Surrogate-model predictions

surrogate r2SCAN+rVV10 gives Cu₂S(100) [P4₃2₁2] on top of NaInSe₂(011̄2) [R3̄m] an interfacial work of separation of 0.47 J m-2.
surrogate r2SCAN+rVV10 gives R-3m Pt3Te4(0001) on Fd-3m ZnAl2S4(111) (remark: this method failed a lab check: work of separation) an interfacial work of separation of 0.72 J m-2.
surrogate r2SCAN+rVV10 gives a CuZn(110)/Ti₂N(110) stack (remark: this method has passed no lab check, and failed one on pairs that react) an interfacial work of separation of 2.89 J m-2.
surrogate r2SCAN+rVV10 gives an Os(0001)/LaGaO₃(010) stack (remark: this method failed a lab check: a work of adhesion's change between two substrates) an interfacial work of separation of 2.44 J m-2.